Values estimated by a neural network for known or invented materials:

Crystal  Space group  System  Method  Remark  Result
Mg0.5625Zn0.4375Se–ZnTe0.5Se0.5 heterointerface grown on ZnSe(001)  -  -  ML-HSE06 + spin-orbit coupling  this method failed a lab check  barrier height for electrons going from Zn0.4375Mg0.5625Se to ZnSe0.5Te0.5 0.20 eV
tetragonal Tb2Mg2Ge3Ir4Pd8  I-42m  (105) surface  ML-DFT-r2SCAN  -  specific surface energy 1.62 J/m²
rhombohedral LuMo(PO4)3  R3c  (01-12) surface  ML-DFT-r2SCAN  -  specific surface energy 0.78 J/m²
AlAs0.9375P0.0625/Si0.4375Ge0.5625 on Si(001)  -  -  ML-HSE06 + spin-orbit coupling  this method failed a lab check  barrier height for holes going from AlAs0.9375P0.0625 to Si0.4375Ge0.5625 -0.78 eV